Properties predicted by machine learning for real and hypothetical materials:

We ran ML-r²SCAN on Nb<sub>3</sub>FeGa<sub>12</sub> (R-3m) and found that its localised surface plasmon Q factor (−ε<sub>1</sub>/ε<sub>2</sub>) for 633 nm light is 0.02. We ran ML-r²SCAN on TaNb12VBi2 (Pm) and found that its localised surface plasmon Q factor (−ε<sub>1</sub>/ε<sub>2</sub>) for 633 nm light is 0.11.